| Compound | Space group | Functional | Remark | Result |
|---|---|---|---|---|
| Au3Cu on c-BN(001) | - | ML-r2SCAN with HSE06 band edges | this method failed a lab check | n-type Schottky barrier 3.42 eV |
| ScY2 intermetallic | Fd-3m | ML-PBEsol | - | intrinsic resistivity at 300 K 83 micro-ohm cm |
| film of rhombohedral B(01-12) on cubic C(110) | - | ML-r2SCAN+rVV10 with HSE06 band edges | - | VBO (B − C) 0.58 eV |
| amorphous Ga0.8La0.2O1.5/4H-SiC interface | - | ML-r2SCAN with hybrid band edges | a learned potential made the glass; this method failed a lab check | conduction band offset (CBO, Ga0.8La0.2O1.5 relative to 4H-SiC) -0.52 eV |